Machine-learning estimates, not calculations

crystal & symmetry & case & functional & remark & result \\
\hline
4H-SiC & - & complex formed by As substituting for C and Be substituting for Si & estimated HSE06 & shallow levels aren't counted & (0/-) defect level above the top of the valence band 0.72 eV \\
monoclinic HfO2 & P21/c & Se on O's site next to interstitial C & estimated HSE06 & shallow levels aren't counted & (6+/4+) defect level above the top of the valence band 0.89 eV \\
ordered Hf$_{0.5}$Zr$_{0.5}$O$_2$ & Pc & complex formed by Al substituting for Hf and Hf on the O site, ordered arrangement of the alloy atoms & ML-estimated HSE06 & shallow levels aren't counted & (2-/3-) defect level above the top of the valence band 5.25 eV \\
ZnGaInO$_4$ & P2/m & complex formed by Si substituting for In and a Ga vacancy, ordered arrangement of the alloy atoms & ML-estimated HSE06 & shallow levels aren't counted & (3+/2+) defect level above the top of the valence band 0.06 eV \\
cubic BAs & - & complex formed by Al substituting for B and the C interstitial & ML-HSE06 & shallow levels aren't counted & (2+/0) defect level above the top of the valence band 0.21 eV \\
AlN & - & complex formed by Te substituting for N and an Al vacancy & ML-HSE06 & shallow levels aren't counted & (3+/2+) defect level above the top of the valence band 0.96 eV \\
2H-MoS$_2$ & - & complex formed by Zn substituting for Mo and interstitial S & ML-predicted HSE06 & shallow levels aren't counted & (0/-) defect level above the top of the valence band 0.37 eV \\
zinc-blende ZnS & - & complex formed by C substituting for Zn and the Co interstitial & surrogate HSE06 & shallow levels aren't counted & (+/-) defect level above the top of the valence band 2.21 eV \\
GaN & - & complex formed by Mn substituting for Ga and Sb substituting for Ga & ML-predicted HSE06 & shallow levels aren't counted & (2+/+) defect level above the top of the valence band 0.82 eV \\
C-type Y$_2$O$_3$ & - & complex formed by F substituting for O and Fe substituting for Y & ML-HSE06 & shallow levels aren't counted & (+/0) defect level above the top of the valence band 2.68 eV \\
monoclinic ZrO$_2$ & P2$_1$/c & complex formed by Si substituting for Zr and Zn substituting for Zr & ML-estimated HSE06 & shallow levels aren't counted & (2+/+) defect level above the top of the valence band 0.26 eV \\
Si & - & complex formed by the Co interstitial and the N interstitial & ML-predicted HSE06 & shallow levels aren't counted & (+/0) defect level above the top of the valence band 0.19 eV \\
α-quartz SiO2 & P3221 & interstitial C next to interstitial K & estimated HSE06 & shallow levels aren't counted & (2+/+) defect level above the top of the valence band 2.3 eV \\
β-Ga$_2$O$_3$ & - & complex formed by Na substituting for Ga and Sr substituting for Ga & surrogate HSE06 & shallow levels aren't counted & (2-/3-) defect level above the top of the valence band 2.09 eV \\
diamond (C) & - & complex formed by substitutional Be and the F interstitial & ML-predicted HSE06 & shallow levels aren't counted & (-/2-) defect level above the top of the valence band 3.34 eV \\
InP & - & complex formed by Mn substituting for In and Sr substituting for In & ML-estimated HSE06 & shallow levels aren't counted & (-/2-) defect level above the top of the valence band 0.88 eV \\